# Approximate values from a learned model for known or invented materials (not simulated directly)

Formula  Symmetry  Theory  Result
trigonal CaLaSi2Ga2  P-3m1  ML-r2SCAN  interband contribution to ε_2 at 1 eV 14.7
orthorhombic Ca3MgPd3PtRh8O24  P212121  ML-r2SCAN  width of the largest phonon bandgap 15 1/cm
Ti3Re2Te15Pt9  Cmcm  ML-rev-vdW-DF2  total magnetic moment per atom 0.000 μB per atom
monoclinic Li3S4N3O2F7  P21/c  ML-HSE06  predicted E_g^SOC 2.65 eV